Formula & Space group & Method & E$_{form}$ [eV per atom] \\
\hline
CdTi$_6$Pb$_5$O$_{18}$ & No. 25 & ML-r2SCAN+rVV10 & -2.58 \\